{"compound": "Zr3FeRh2MgAl2", "space_group": "Amm2", "method": "ML-r2SCAN", "enthalpy of formation [eV per atom]": -0.59}
{"compound": "Rb4Ba2As3PO12", "space_group": "P1", "method": "ML-r2SCAN", "effective mass of holes [mₑ]": 13.4}
{"compound": "amorphous TiInTaOx (Ti:In:Ta = 58:26:16)", "method": "ML-r2SCAN+rVV10", "remark": "a learned potential made the glass", "formation energy [eV per atom]": -2.96}
{"compound": "(10-17)-oriented Ca3Zn2As2Te2 surface", "space_group": "R-3m, rhombohedral", "method": "ML-r2SCAN+rVV10", "specific surface energy [J/m^2]": 0.64}
{"compound": "R-3m YOF(0001) on Fm-3m SrCl2(111)", "method": "ML-r2SCAN+rVV10 with HSE06 band edges", "valence band offset ΔE_v (positive if lower in the substrate) [eV]": 0.21}
{"compound": "SrSn0.5Ti0.5O3/AgNbO3 on KTaO3(001)", "method": "an ML model of a dielectric-dependent hybrid + SOC", "remark": "this method failed a lab check", "valence band offset ΔE_v (positive if lower in the second layer) [eV]": -1.10}
{"compound": "CoAs2 (cobalt diarsenide)", "space_group": "P2_1/c, monoclinic", "system": "interstitial hydrogen, growth conditions most conducive to defect formation", "method": "ML-r2SCAN with HSE06 band edges", "remark": "further charges may be stable", "formation energy with the Fermi level at midgap [eV]": 1.48}
{"compound": "SrCaSbF", "space_group": "P4/nmm, tetragonal", "system": "antimony vacancy, growth conditions most conducive to defect formation", "method": "ML-r2SCAN with HSE06 band edges", "remark": "further charges may be stable", "formation energy with the Fermi level at midgap [eV]": 0.46}
{"compound": "Hf2Ti2Pd", "space_group": "I4/mmm", "method": "ML-r2SCAN", "shear elastic modulus [GPa]": 53}
{"compound": "β-Al0.75Ga1.25O3/β-Al0.25In0.25Ga1.5O3 on β-Al0.75Ga1.25O3(−201)", "method": "an ML model of a dielectric-dependent hybrid + SOC", "remark": "this method failed a lab check", "valence band offset ΔE_v (positive if lower in the second layer) [eV]": -0.30}
{"compound": "In4SnSe4S4", "space_group": "I-4", "system": "(100) surface", "method": "ML-r2SCAN+rVV10", "ionization potential [eV]": 6.20}
{"compound": "BaYbTaFe5O11", "space_group": "P-1, triclinic", "method": "ML-r2SCAN+U", "effective mass of holes [mₑ]": 13.1}
{"compound": "Rb4Ag2SbP", "space_group": "Amm2, orthorhombic", "method": "ML-r2SCAN+rVV10", "average electron effective mass [mₑ]": 0.41}
{"compound": "TlTaOBr2F2", "space_group": "C2", "system": "neutral Br vacancy, Br-rich", "method": "ML-r2SCAN+rVV10", "defect formation energy [eV]": 3.05}
{"compound": "Zr4ZnGa10Co11Au4", "space_group": "R-3m, rhombohedral", "method": "ML-r2SCAN", "predicted band-gap energy [eV]": 0.00}
{"compound": "(110)-oriented V6IrGa surface", "space_group": "Pm-3, cubic", "method": "ML-r2SCAN", "specific surface energy [J/m^2]": 3.07}
{"compound": "a-SiO2/a-HfO2 interface with Mg–Th oxide interlayer (cation ratio 75:25)", "method": "ML-r2SCAN", "remark": "a learned potential made the glass; this method failed a lab check; the HfO2 is largely crystalline", "ΔVt [V]": -0.344}
{"compound": "In0.25Ga0.75As0.75Sb0.25/ZnSe heterojunction, coherently strained to (001)-oriented In0.125Ga0.875As", "method": "ML-HSE06 + SOC", "remark": "this method failed a lab check", "valence band offset ΔE_v (positive if lower in the second layer) [eV]": 1.33}
{"compound": "Tl4HgI6 (tetrathallium mercury hexaiodide)", "space_group": "P4/mnc, tetragonal", "system": "(100)-oriented surface, from the bulk band edges", "method": "ML-HSE06", "ionization potential [eV]": 5.90}
{"compound": "AlS", "space_group": "R3m", "method": "ML-r2SCAN+rVV10", "effective mass of holes [mₑ]": 0.67}
{"compound": "(0001)-oriented ZnSi surface", "space_group": "R3m, rhombohedral", "method": "ML-r2SCAN", "specific surface energy [J/m^2]": 0.59}
{"compound": "amorphous HfZrYOx (Hf:Zr:Y = 70:18:12)", "method": "ML-r2SCAN with HSE06's shift", "remark": "a learned potential made the glass; this method failed a lab check", "predicted optical gap E_opt from Tauc extrapolation [eV]": 5.35}
{"compound": "La28Zn25In7Ni2", "space_group": "R-3m, rhombohedral", "method": "ML-r2SCAN", "plasma frequency ω_p [eV]": 1.80}
{"compound": "NiAl6TiO12", "space_group": "R3c, rhombohedral", "method": "ML-r2SCAN", "static ε_r": 12.0}